* Fe7Mn3Na6Se9O8 in No. 152: ML-r2SCAN hole mass 5 m_e
* RbH2SeI in No. 51: ML-HSE06 with spin-orbit coupling where it matters, averaged at 300 K mean hole mass in HSE06 1.2 mₑ
* CaP2O6 in P21/c: ML-r2SCAN hole mass 10 m_e
* NbCoBaO5 in No. 12: ML-r²SCAN+U hole mass 5 m_e